Machine-learning estimates, not calculations

formula, space group, system, method, remark, result
alpha-Al2O3, R-3c, C_O-K_Al pair, ML-HSE06, -, "energy lowering upon pairing, C_O(+4) + K_Al(0) → C_O–K_Al(+4) 6.1 eV"
HfO2, -, "+1 state of N_O + V_O complex, polar orthorhombic", surrogate r2SCAN, -, migration barrier 1.24 eV
zinc-blende GaAs, -, Li on Ga's site next to Zn on Ga's site, ML-estimated HSE06, shallow levels aren't counted, 0/-1 level relative to the VBM 0.1 eV
Ge-I, -, nearest-neighbor pair of sulfur in place of one germanium atom and a F_Ge substitution, ML-predicted HSE06, -, binding energy with the Fermi level at the conduction band's bottom 1.92 eV
Si, -, "Cu on the Si site paired with a Si vacancy with charge 0, diamond-cubic", estimated HSE06, -, activation energy for migration 1.17 eV
zircon (ZrSiO4), -, silicon substituting for zirconium beside arsenic replacing a zirconium atom, ML-estimated HSE06, -, charge-neutral pair binding energy 0.41 eV
β-Si3N4, -, complex of C replacing a Si atom and a Zr atom occupying a Si site, ML-estimated HSE06, shallow levels aren't counted, thermodynamic charge transition level (-1/-2) from the valence band 3.86 eV
wurtzite AlN, -, Ca on Al's site next to Fe on Al's site, surrogate HSE06, -, defect-pair binding energy for Ca_Al(-1) + Fe_Al(-1) → Ca_Al–Fe_Al(-2) -0.43 eV
4H-SiC, -, Ni on the Si sublattice as a nearest neighbour of the Be-on-Si substitution, estimated HSE06, -, fixed-charge binding energy for Be_Si(0) + Ni_Si(0) → Be_Si–Ni_Si(0) 0.75 eV
bulk hexagonal BN, -, 1NN complex of the C-on-N substitution with one Ca atom in place of a host B atom, ML-estimated HSE06, shallow levels aren't counted, energy of the -1/-2 transition above the valence band top 4.21 eV
rutile SnO2, -, C on O's site next to Si on Sn's site, ML-HSE06, shallow levels aren't counted, thermodynamic charge transition level (+6/+4) from the valence band 1.07 eV
wurtzite GaN, P63mc, Si replacing a N atom beside As on the Ga site, estimated HSE06, shallow levels aren't counted, position of the +3/+2 level above the VBM 0.11 eV
monoclinic ZrO2, -, Cd on Zr's site next to Si on Zr's site, ML-estimated HSE06, -, binding energy (positive if they attract) (between neutral defects) 0.96 eV
zinc-blende InP, -, Nb on the In site paired with a In vacancy [-1], ML-predicted HSE06, -, kinetic barrier to long-range diffusion 1.97 eV
2H-MoS2, P63/mmc, As on Mo's site next to Lu on Mo's site, ML-HSE06, shallow levels aren't counted, ε(-1/-2) referenced to the valence band edge 0.77 eV
HfZrO4, Pc, "Fe_Zr-Ge_Zr complex, an ordered alloy", surrogate HSE06, shallow levels aren't counted, "-2/-4 level, VBM-referenced 4.43 eV"
Ga2O3, C2/m, "O-site Te with an adjacent O vacancy carrying total charge +2, β-phase", estimated r2SCAN, -, migration barrier 3.06 eV
ZnSe, -, "C_Se-V_Se pair [-2], zinc-blende", ML-predicted r2SCAN, -, hopping barrier for long-range diffusion 2.34 eV
"crystalline InGaZnO4, with Ga and Zn ordered in rows", -, nearest-neighbor pair of a boron atom occupying an indium site and boron substituting for indium, ML-estimated HSE06, -, charge-conserving binding energy for B_In(0) + B_In(+1) → B_In–B_In(+1) 0.72 eV
hexagonal La2O3, P-3m1, Zn on the La sublattice and F at a site normally held by O side by side, ML-estimated HSE06, shallow levels aren't counted, transition level above valence band (+1/0) 0.76 eV
GeO2, P3121, "interstitial Bi atoms [+1], α-quartz", surrogate r2SCAN, -, migration energy 0.73 eV
rock-salt MgO, -, 1NN complex of Mn at a site normally held by Mg with the As_O substitutional defect, ML-HSE06, shallow levels aren't counted, thermodynamic +1/0 level above the valence band 2.54 eV
ceria (CeO2), -, "Sr at a Ce site paired with an extra, interstitial Cl atom", ML-estimated HSE06, -, binding energy associated with Sr_Ce(+1) + Cl_i(+1) → Sr_Ce–Cl_i(+2) 0.94 eV
rhombohedral LaAlO3, -, nearest-neighbour pair of Sn at a site normally held by Al and the In-on-La substitution, ML-estimated HSE06, -, fixed-charge binding energy for In_La(0) + Sn_Al(+1) → In_La–Sn_Al(+1) 0.16 eV
Mo, Im-3m, "F migration by the vacancy mechanism, bcc, on Mo's site, paired with a vacancy of Mo", ML-estimated r2SCAN, -, hopping barrier for long-range diffusion 1.19 eV
litharge-type SnO, -, complex of substitutional In on the Sn sublattice and Si on the O site, ML-predicted HSE06, -, energy released by the reaction In_Sn(-1) + Si_O(+4) + h⁺ → In_Sn–Si_O(+4) 1.63 eV
cubic Y2O3, -, Ti incorporated on the Y sublattice neighboring an interstitial vanadium atom, ML-estimated hybrid DFT (HSE06), shallow levels aren't counted, (+/0) level relative to the valence band maximum 4.36 eV
α-quartz SiO2, P3221, Sb at a site normally held by Si directly beside substitutional Se on the O site, ML-HSE06, -, binding energy when E_F lies at mid-gap 0.84 eV
diamond, -, P in place of one C atom next to interstitial H, surrogate HSE06, -, "complex binding energy, P_C(+1) + H_i(-1) → P_C–H_i(0) 1.49 eV"
Ir, Fm-3m, "Pd_Ir–V_Ir complex, fcc", surrogate r2SCAN, -, energy barrier for diffusion (excluding formation) 2.46 eV
bixbyite In2O3, -, nearest-neighbor pair of substitutional La on the In sublattice and a C atom occupying an O site, ML-estimated HSE06, -, energy gain upon C_O(+4) + La_In(0) → C_O–La_In(+4) -0.02 eV
anatase TiO2, -, C at a site normally held by O directly beside the Nb-on-Ti substitution, ML-estimated HSE06, shallow levels aren't counted, +5/+3 charge-state transition energy above the VBM 2.98 eV